Q: What does ML-r2SCAN+rVV10 with HSE06 band edges give for Fm-3m LaN(100)/Fd-3m Si(110), coincidence cell 3?
A: The VBM of LaN relative to Si is -0.44 eV.